Learned estimates of DFT results for materials that may not exist (not simulated directly).

crystal, symmetry, system, functional, remark, result
monoclinic InZn(HSeO3)2Br, "P2/c, no. 13", -, ML-r2SCAN, without LO-TO splitting, top optical phonon 3395 cm-1
amorphous Te54Ge25S21, -, -, ML-r2SCAN, a learned potential made the glass, static dielectric constant 19
rhombohedral ZnSnO3 (zinc tin oxide), "R3c, no. 161", "Cr incorporated on the Sn sublattice (Cr_Sn), in the growth that favours it most", ML-r2SCAN with HSE06 band edges, further charges may be stable, formation energy with Fermi level in mid gap 0.9 eV
Mo2N (001) (anti-anatase type)/Al3Sc (111) interface, -, -, ML-r2SCAN+rVV10, this method failed a lab check, work of separation 2.9 J/m²
rhombohedral GaF3 (01-12)/cubic MgSe2 (100), -, -, ML-r2SCAN+rVV10 with HSE06 band edges, -, valence offset (film less substrate) -5.5 eV
amorphous Hf0.89Lu0.06Ti0.05O0.81N0.78, -, -, ML-r2SCAN+rVV10, a learned potential made the glass, formation energy -2.7 eV/atom
Sr2TiO4, P21/c, at 300 K, ML-r2SCAN, -, isotopically pure lattice thermal conductivity 2.1 W/(m K)
rhombohedral TiP3TeO12, "R3c, no. 161", -, ML-r2SCAN, -, shear modulus 37 GPa
monoclinic Hf2Al2S7 (hafnium aluminum sulfide), "P2_1/m, no. 11", -, ML-HSE06, without LO-TO splitting, top optical phonon 514 cm-1
"Be3W electrode on amorphous HfO2, with 2 interfacial O atoms per nm²", -, -, ML-r2SCAN, a learned potential made the glass; this method failed a lab check, effective work function 3.8 eV
Li2LaAlO4, I-42m, -, ML-HSE06, -, estimated band gap 6.1 eV
"hexagonal YGa2 (0001)/tetragonal HfO2 (001) interface, lattice match 3", -, -, ML-r2SCAN+rVV10, this method failed a lab check, work of separation 2.0 J/m²
monoclinic Mg5MnO6 (magnesium manganese oxide), "C2/m, no. 12", -, ML-r2SCAN, -, bulk modulus 168 GPa
monoclinic Ba-Mg-Zn-In compound Ba5Mg39ZnIn13, "C2, no. 5", -, ML-r2SCAN, -, energy of formation -0.2 eV/atom
tetragonal Hf-Zr-Cu compound HfZr2Cu, "P4/mmm, no. 123", -, ML-r2SCAN, -, energy of formation 0.0 eV/atom
amorphous SiO2/HfO2 with an oxide layer of 50% In and 50% Th, -, -, ML-r2SCAN, a learned potential made the glass; this method failed a lab check; the HfO2 is largely crystalline, threshold shift -0.21 V
tetragonal Ca-Zn compound CaZn, "P4/mmm, no. 123", (112) facet, ML-PBEsol, -, work function 2.9 eV
amorphous W32Ti28La24Si16 oxide, -, -, ML-r2SCAN with HSE06's shift, a learned potential made the glass; this method failed a lab check, estimated Tauc gap 4.3 eV
"crystalline HfTi electrode on amorphous ZrO2, with 4.5 interfacial O atoms per nm²", -, -, ML-r2SCAN, a learned potential made the glass, unrelaxed work of separation 4.1 J/m²
orthorhombic Ca-Rh-Cu compound Ca2RhCu3, "Immm, no. 71", -, ML-r2SCAN, -, plasma frequency 3.8 eV
"tetragonal AgAlTe2 (110)/tetragonal Ga2AsP (100) [zincblende (110)], lattice match 2", -, -, ML-r2SCAN+rVV10 with HSE06 band edges, -, valence offset (film less substrate) -0.2 eV
K0.5Na0.5TaO3/Ba0.5Pb0.5Zr0.75Ge0.25O3 heterostructure grown on BaSnO3(001), -, -, an ML model of a dielectric-dependent hybrid with spin–orbit coupling, this method failed a lab check, hole barrier from the first layer into the second -0.4 eV
tetragonal Y-Ca compound Y2Ca, "I4/mcm, no. 140", (112) facet, ML-RPBE, -, adsorption energy of OH by RPBE -2.5 eV
orthorhombic LiBe5GaN3F5, "Pnma, no. 62", -, ML-r2SCAN, -, hole mass 1.4 m_e
amorphous Sr0.75Si0.25O0.83N0.28, -, -, ML-r2SCAN+rVV10, a learned potential made the glass, density 4.2 g/cm³
amorphous Sc0.5Si0.44Al0.06O0.91N0.54, -, -, ML-HSE06, a learned potential made the glass, estimated gap with tail states 4.1 eV
Mg3SeS2, P-3m1, (01-11) surface, ML-r2SCAN, -, surface energy 0.5 J/m2
amorphous Al2O3-Ta2O5 (molar ratio 91:9), -, -, ML-r2SCAN, a learned potential made the glass, static dielectric constant 9
Tl2HgSnSe4, I-42m, -, ML-r2SCAN, -, bulk modulus 25 GPa
monoclinic Ba2Zn(BO3)2, "C2/m, no. 12", Ca incorporated on the Ba sublattice (Ca_Ba), "an ML model of the study of a defect (r2SCAN, against HSE06's band edges)", further charges may be stable, "defect's formation energy in mid-gap, under the growth that favours it 0.6 eV"
monoclinic MgFe2In3O8 (magnesium iron indium oxide), "Cm, no. 8", -, ML-r2SCAN+U, -, mean electron mass 0.4 m_e
HfN (100) contact to monolayer HfSe2, -, -, ML-r2SCAN+rVV10 with HSE06 band edges, this method failed a lab check, electron barrier 0.1 eV